Machine-learning estimates, not calculations

zincite (ZnO), complex of a F interstitial defect and F substituting for O by ML-HSE06 → association energy (positive = bound) for Fermi energy at the valence band edge 0.21 eV